These calculated values have been blurred a little, so none is exact

compound; space group; system; method; remark; result
h-BN; P63/mmc; B_N-O_N pair; approximate HSE06; -; pair binding energy for a Fermi level at the conduction band's bottom 1.17 eV
alpha-GaN; -; substitutional S on the N sublattice next to interstitial N; approximate HSE06; "S_N–N_i(+4) has rearranged away from the named sites; S_N–N_i(+4) may not be converged"; fixed-charge binding energy (q = +4) -2.43 eV